Estimated by a model fitted to DFT

Fm-3m Co2MnGe(100) on Fd-3m ZnCr2O4(100)
functional: surrogate r2SCAN+rVV10
remark: this method failed a lab check: work of separation
separation work: 2.8 J/m²

CdSe(0001)B [P63mc]/CdS(111)A [F-43m] junction
functional: surrogate r2SCAN+rVV10
separation work: 1.43 J/m²

Au(111) [Fm-3m]/Cu2SnTe3(010) [Imm2] junction
functional: surrogate r2SCAN+rVV10
separation work: 0.92 J/m²

Ti2AlC(0001) [P63/mmc]/SiS2(100) [Ibam] junction
functional: surrogate r2SCAN+rVV10
remark: this method failed a lab check: work of separation
separation work: 2.5 J/m²

Fm-3m Yb(111) on P63/mmc MoSe2(0001)
functional: surrogate r2SCAN+rVV10
remark: this method failed a lab check: work of separation
separation work: 1.17 J/m²

ZrH2(101) [I4/mmm]/GaAs(100) [F-43m] junction
functional: surrogate r2SCAN+rVV10
remark: this method failed a lab check: work of separation
separation work: 1.36 J/m²

YPtSb(110) [F-43m]/SrNiF6(10-10) [R-3m] junction
functional: surrogate r2SCAN+rVV10
separation work: 3 J/m²

Fm-3m Pd(111) on P4/nmm LaCuOSe(100)
functional: surrogate r2SCAN+rVV10
remark: this method failed a lab check: work of separation
separation work: 1.72 J/m²

I41/amd YSi2(001) on Pm-3m BaSnO3(100)
functional: surrogate r2SCAN+rVV10
remark: this method failed a lab check: work of separation
separation work: 1.51 J/m²

Fe(110) on top of MgF2(110)
functional: surrogate r2SCAN+rVV10
remark: this method failed a lab check: a work of adhesion's change between two substrates
ideal work of separation (W_sep): 0.98 J/m²

Nb4N5(100) [I4/m]/Hf2Si(001) [I4/mcm] junction
functional: surrogate r2SCAN+rVV10
separation work: 4.08 J/m²

Cr(110) on top of Y2SiO5(−111)
functional: surrogate r2SCAN+rVV10
remark: this method failed a lab check: a work of adhesion's change between two substrates
ideal work of separation (W_sep): 1.64 J/m²

Au(111) on top of Al2SiO5(001)
functional: surrogate r2SCAN+rVV10
remark: this method failed a lab check: a work of adhesion's change between two substrates
ideal work of separation (W_sep): 0.65 J/m²

ZrRh3(110) [Pm-3m]/Na2O(110) [Fm-3m] junction
functional: surrogate r2SCAN+rVV10
remark: this method failed a lab check: work of separation
separation work: 2.7 J/m²

Ta2C(0001) [P-3m1]/Ga2AsP(112) [P-4m2] [zincblende (110)] junction
functional: surrogate r2SCAN+rVV10
remark: this method failed a lab check: work of separation
separation work: 3.16 J/m²

Pm-3m PrMg(110) on Im-3m Fe(110)
functional: surrogate r2SCAN+rVV10
separation work: 3.03 J/m²

YNi2(111) [Fd-3m]/WSe2(0001) [P63/mmc] junction
functional: surrogate r2SCAN+rVV10
remark: this method failed a lab check: work of separation
separation work: 1.43 J/m²

MoSi2(110) [I4/mmm]/B6O(0001) [R-3m] junction
functional: surrogate r2SCAN+rVV10
remark: this method failed a lab check: work of separation
separation work: 3.32 J/m²

Fm-3m Ir(100) on Pm-3m CsCl(110)
functional: surrogate r2SCAN+rVV10
remark: this method failed a lab check: work of separation
separation work: 0.63 J/m²

NbSe3(10-1) [P21/m]/W(110) [Im-3m] junction
functional: surrogate r2SCAN+rVV10
separation work: 1.83 J/m²

Pm-3m HfIr3(110) on I-42m V3S(110)
functional: surrogate r2SCAN+rVV10
separation work: 4.46 J/m²

Mo2GaC(0001) [P63/mmc]/CuGaSe2(110) [I-42d] junction
functional: surrogate r2SCAN+rVV10
remark: this method failed a lab check: work of separation
separation work: 2.74 J/m²

HfS2(0001) [P-3m1]/AlInN2(010) [Pmc21] [wurtzite (10-10)] junction
functional: surrogate r2SCAN+rVV10
separation work: 0.53 J/m²

Rh(111) on top of YTaO4(−111)
functional: surrogate r2SCAN+rVV10
remark: this method failed a lab check: a work of adhesion's change between two substrates
ideal work of separation (W_sep): 1.17 J/m²